Estimated by a model fitted to DFT

When TmOI(001)/BaMoO$_4$(001) is calculated with ML-r2SCAN+rVV10, the work of separation (WoS) is 0.33 J/m². We ran ML-r2SCAN+rVV10 on TiRe(110)/CoSi(110) and found that its work of separation (WoS) is 4.93 J/m². We ran ML-r2SCAN+rVV10 on Nb$_2$GaC(0001)/CuS$_2$(110) and found that its work of separation (WoS) is 4.81 J/m². When Pb(100)/Sb$_2$S$_3$(101) is calculated with ML-r2SCAN+rVV10 (remark: this method failed a lab check: work of separation), the work of separation (WoS) is 0.45 J/m².